ML-r2SCAN with HSE06's shift gives amorphous As31Ge15P14S40 (remark: a learned potential made the glass; this method failed a lab check) an estimated band gap energy by the Tauc method of 1.47 eV.

ML-r2SCAN predicts that In3VO7 (R3m, No. 160) has a high-frequency dielectric constant ε_∞ of 3.93.

ML-r2SCAN with HSE06's shift gives amorphous 58.7La2O3–41.3SiO2 (mol%) (remark: a learned potential made the glass; this method failed a lab check) an estimated band gap energy by the Tauc method of 5.48 eV.

ML-DD-r2SCANH with spin-orbit coupling predicts that CuIn2VSe4 (C2) has an estimated E_gap of 0.88 eV.

ML-r2SCAN+rVV10 gives the (100) surface of MgAlSbSe (Pca21) a surface energy γ of 0.58 J/m2.

ML-r2SCAN on a learned potential's paths predicts that Al(i) migration in Au2Al3 (P-3m1, No. 164) (path: the easiest) has a migration energy of 0.52 eV.

ML-r2SCANh predicts that Ac3Lu2Sc2PO12 (P-1, No. 2) (remark: without LO-TO splitting) has a highest phonon wavenumber at q = 0 (without LO–TO splitting) of 814 cm⁻¹.

ML-r2SCAN gives SrYCuS3 (Pnma, No. 62) an effective mass of electrons of 0.67 mₑ.

ML-r2SCAN gives NbGa3 in contact with Ga2AsP(001) an energy per unit interface area of 1.07 J/m2.

ML-r2SCAN+rVV10 gives Fr6InFe4AgTe10 (P4mm, No. 99) an effective mass of electrons of 5.8 mₑ.

ML-r2SCAN predicts that the (010) surface plane of HfGeO4 (Cmmm, No. 65) (from the bulk band edges) has a valence band maximum below the vacuum level of 7.96 eV.

ML-r2SCAN with HSE06 band edges gives S on As's site in FeAs2 (Pnnm) (remark: further charges may be stable) a charge-state transition level (1+/0) referenced to the VBM of 1.02 eV.

ML-r2SCAN+U gives Li2SiMoO6 (R3) a ΔH_f of -2.39 eV per atom.

ML-r2SCAN gives Ca2PtSi3 (Fmmm, No. 69) a compression modulus of 81 GPa.

ML-HSE06 with spin–orbit coupling gives the Al0.3125Ga0.6875As0.0625P0.9375/In0.25Al0.0625Ga0.6875As heterojunction on a (001) AlAs0.75P0.25 substrate (remark: this method failed a lab check) a valence band step from the second layer to the first layer of -0.59 eV.

ML-r2SCAN+rVV10 predicts that a Pd(110) contact to 1L GaTe has a work of adhesion W_adh for rigid separation of 1.57 J/m2.

ML-r2SCAN+rVV10 with HSE06 band edges predicts that P63/mmc Ti(10-10) on Cmc21 Mg2PN3(100) (remark: this method failed a lab check) has an n-type barrier height of 2.36 eV.

ML-r2SCAN predicts that amorphous 44.9La2O3–55.1SiO2 (mol%) (remark: a learned potential made the glass) has an ε_s of 17.0.

an ML model of a dielectric-dependent hybrid with spin–orbit coupling predicts that β-AlIn0.25Ga0.75O3/β-Al1.5In0.25Ga0.25O3 on β-In0.25Ga1.75O3(010) (remark: this method failed a lab check) has a conduction band step from the first layer to the second layer of 0.34 eV.

ML-r2SCAN with HSE06 band edges gives Si(B) in Na3B7As8 (R-3m, No. 166) (Δμ at the growth limit of lowest defect ΔH_f) (remark: further charges may be stable) a midgap formation energy of 1.70 eV.

ML-r2SCAN gives molybdenum dissolved at low concentration in bcc W a solution energy referenced to the solute's elemental chemical potential of -0.11 eV.

ML-r2SCAN+rVV10 gives Hf(0001) on TaB(111) (CrB structure) (remark: this method failed a lab check) a work of separation of 4.63 J/m2.

ML-r2SCAN predicts that CaMgSb2 (Pnma, No. 62) has an unscreened plasma frequency of 1.11 eV.

ML-r2SCAN gives amorphous Ti78Nb22 (remark: a learned potential made the glass) a per-atom formation energy of 0.15 eV per atom.

ML-r2SCAN with HSE06 band edges predicts that As on Si's site in Y2Si2O7 (C2/m) (in the growth that favours it most) (remark: further charges may be stable) has a midgap formation energy of 1.14 eV.

ML-r2SCAN gives the (001) surface plane of KBaPS4 (Pnma, No. 62) (from the bulk band edges) a valence band maximum below the vacuum level of 4.59 eV.

ML-r2SCAN+rVV10 gives I4/mcm Fe2B(001) on I41md TaP(001) (remark: this method failed a lab check) a work of separation of 5.47 J/m2.

ML-r2SCAN+U gives a neutral O vacancy in CoTi2O5 (Cmcm) (O-rich) an E_form of 5.38 eV.

ML-r2SCAN+U predicts that NaLiMg2Co2P10O30 (Pc) has a G-modulus of 41.3 GPa.

ML-r2SCAN+rVV10 gives a neutral Cl vacancy in C12H10Cl2N2S2 (P21/c) (Cl-rich) an E_form of 2.59 eV.

ML-HSE06 predicts that RuPtAs2 (Pmc2_1, No. 26) has an estimated E_gap of 0.00 eV.

ML-r2SCAN+rVV10 predicts that a CoSi2(111) contact to 1L WSe2 has a work of adhesion W_adh for rigid separation of 0.38 J/m2.